| crystal | functional | remark | electron barrier from the first layer into the second [eV] |
|---|---|---|---|
| junction between In0.125Al0.875As and Al0.875Ga0.125As0.8125P0.1875, strained to AlP0.9375Sb0.0625 (001) | ML-HSE06 with spin–orbit coupling | this method failed a lab check | 0.02 |
| junction between ZnS0.5625Te0.4375 and Si, strained to Si (001) | ML-HSE06 with spin–orbit coupling | this method failed a lab check | -0.47 |
| junction between Al0.0625In0.9375N and Al0.9375Ga0.0625N, strained to GaN (0001) | ML-HSE06 with spin–orbit coupling | this method failed a lab check | 1.72 |
| junction between In0.5Al0.125Ga0.375As and GaAs0.5Sb0.5, strained to InP (001) | ML-HSE06 with spin–orbit coupling | this method failed a lab check | 0.35 |
| junction between In0.4375Ga0.5625As and In0.9375Ga0.0625As0.1875P0.8125, strained to In0.25Al0.75As (001) | ML-HSE06 with spin–orbit coupling | this method failed a lab check | 0.15 |
| junction between In0.1875Al0.75Ga0.0625As and GaSb, strained to In0.0625Al0.9375P (001) | ML-HSE06 with spin–orbit coupling | this method failed a lab check | 0.01 |
| junction between Ge0.875Sn0.125 and Al0.875Ga0.125As0.5625P0.4375, strained to GaAs (001) | ML-HSE06 with spin–orbit coupling | this method failed a lab check | -0.04 |
| junction between ZnO and In0.125Al0.5Ga0.375N, strained to ZnO (0001) | ML-HSE06 with spin–orbit coupling | this method failed a lab check | 0.54 |